W3GeS8 in P-6m2, #187 | ML-r2SCAN+rVV10 | phonon contribution to the Helmholtz free energy (T = 600 K) -83 meV/atom
BaNi3Pb4F24 in Cmmm, #65 | ML-r2SCAN+U | phonon contribution to the Helmholtz free energy (T = 600 K) -109 meV/atom
La3Si6B12Ir9Ru8 in P-3m1, #164 | ML-DFT-r2SCAN | phonon contribution to the Helmholtz free energy (T = 600 K) -76 meV/atom
Ba2Nd2O5 in C2/m, #12 | ML-DFT-r2SCAN | phonon contribution to the Helmholtz free energy (T = 600 K) -120 meV/atom
PdSn2 in Pnnm, #58 | ML-DFT-r2SCAN | phonon contribution to the Helmholtz free energy (T = 600 K) -216 meV/atom
Ba3Sb2P in C2/m | ML-r2SCAN+rVV10 | phonon contribution to the Helmholtz free energy (T = 600 K) -237 meV/atom
LaMnO4 in I41/a, #88 | ML-r2SCAN+U | phonon contribution to the Helmholtz free energy (T = 600 K) -60 meV/atom
ordered CaZn1.5Hg0.5Se3 in R-3m, #166 | ML-r2SCAN+rVV10 | phonon contribution to the Helmholtz free energy (T = 600 K) -198 meV/atom
BaNiO3 in Pm-3m, #221 | ML-r2SCAN+U | phonon contribution to the Helmholtz free energy (T = 600 K) -104 meV/atom
ordered Mg0.5Cd0.5Te in Pmn21, #31 | ML-r2SCAN+rVV10 | phonon contribution to the Helmholtz free energy (T = 600 K) -217 meV/atom
CrFe14Si in Cmmm | ML-DFT-r2SCAN | phonon contribution to the Helmholtz free energy (T = 600 K) -103 meV/atom
Ba4Fe3O7(BO3) in Amm2, #38 | ML-r2SCAN+U | phonon contribution to the Helmholtz free energy (T = 600 K) -75 meV/atom
InPSe2O2 in P1, #1 | ML-r2SCAN+rVV10 | phonon contribution to the Helmholtz free energy (T = 600 K) -105 meV/atom
K4P2S6 in P21/c | ML-r2SCAN+rVV10 | phonon contribution to the Helmholtz free energy (T = 600 K) -144 meV/atom
BiCoMoO6 in Cc, #9 | ML-r2SCAN+U | phonon contribution to the Helmholtz free energy (T = 600 K) -58 meV/atom
Li2CeMgSe4 in P2/m, #10 | ML-DFT-r2SCAN | phonon contribution to the Helmholtz free energy (T = 600 K) -175 meV/atom